Rough figures, taken from calculations and perturbed at random

When a complex of a Si-on-Al substitution and an Al-site vacancy in θ-aluminum(III) oxide (space group C2/m, No. 12) is calculated with approximate hybrid DFT (HSE06) (remark: v_Al(-3) may not be converged), the binding energy (isolated defects minus complex) for Si<sub>Al</sub>[+1] + V<sub>Al</sub>[−3] ⇌ (Si<sub>Al</sub>–V<sub>Al</sub>)[−2] is 1.03 eV.
When a complex of a Si-on-Zr substitution and an interstitial H atom in m-zirconium(IV) oxide is calculated with approximate hybrid DFT (HSE06), the binding energy (isolated defects minus complex) for Si<sub>Zr</sub>[0] + H<sub>i</sub>[+1] ⇌ (Si<sub>Zr</sub>–H<sub>i</sub>)[+1] is 0.87 eV.
We ran approximate hybrid DFT (HSE06) on a complex of a C-on-N substitution and a N-site vacancy in wurtzite gallium mononitride (space group P6<sub>3</sub>mc, No. 186) and found that its binding energy (isolated defects minus complex) for neutral defects is 3.63 eV.
When a complex of a S-on-As substitution and a Si-on-As substitution in zincblende gallium monoarsenide (space group F-43m, No. 216) is calculated with approximate hybrid DFT (HSE06), the binding energy (isolated defects minus complex) for neutral defects is 1.35 eV.
When a complex of a Sn-on-In substitution and an In-site vacancy in bixbyite diindium trioxide (space group Ia-3, No. 206) is calculated with approximate hybrid DFT (HSE06), the binding energy (isolated defects minus complex) for neutral defects is 1.35 eV.
We ran approximate hybrid DFT (HSE06) on C on Si's site next to interstitial F in α-quartz SiO2 (space group P3221) (remark: C_Si–F_i(0) can rearrange into a lower defect; C_Si–F_i can rearrange into a lower defect; F_i can rearrange into a lower defect) and found that its binding energy (isolated defects minus complex) for neutral defects is 1.13 eV.
When a complex of a Na-on-Sn substitution and a Sn-site vacancy in α-tin(II) oxide (space group P4/nmm, No. 129) is calculated with approximate hybrid DFT (HSE06), the binding energy (isolated defects minus complex) for neutral defects is -0.13 eV.
When a complex of an Al-on-Zn substitution and a Si-on-Zn substitution in wurtzite zinc monoxide is calculated with approximate hybrid DFT (HSE06), the binding energy (isolated defects minus complex) for E<sub>F</sub> = E<sub>v</sub> + E<sub>g</sub>/2 is -1.07 eV.
When a complex of a B-on-Si substitution and a Si-site vacancy in β-carborundum is calculated with approximate hybrid DFT (HSE06) (remark: B_Si–v_Si(0) can rearrange into a lower defect; B_Si–v_Si can rearrange into a lower defect; v_Si can rearrange into a lower defect), the binding energy (isolated defects minus complex) for B<sub>Si</sub>[0] + V<sub>Si</sub>[0] ⇌ (B<sub>Si</sub>–V<sub>Si</sub>)[0] is 1.08 eV.
We ran approximate hybrid DFT (HSE06) on a fluorine divacancy in α-calcium difluoride and found that its binding energy (isolated defects minus complex) for Fermi level at the host's own trapped hole's level is -1.04 eV.
We ran approximate hybrid DFT (HSE06) on a complex of a La-on-Zr substitution and a Sc-on-Hf substitution in monoclinic HfZrO<sub>4</sub> (hafnium zirconate) (space group Pc, No. 7) (atomically ordered alloy) (remark: the host may rearrange around La_Zr–Sc_Hf(+1); the host may rearrange around La_Zr(+1)) and found that its binding energy (isolated defects minus complex) for La<sub>Zr</sub>[+1] + Sc<sub>Hf</sub>[0] ⇌ (La<sub>Zr</sub>–Sc<sub>Hf</sub>)[+1] is 0.84 eV.
When a complex of a substitutional Sb dopant and a substitutional Si dopant in diamond-cubic germanium (space group Fd-3m, No. 227) is calculated with approximate hybrid DFT (HSE06), the binding energy (isolated defects minus complex) for Sb<sub>Ge</sub>[+1] + Si<sub>Ge</sub>[0] ⇌ (Sb<sub>Ge</sub>–Si<sub>Ge</sub>)[+1] is -0.17 eV.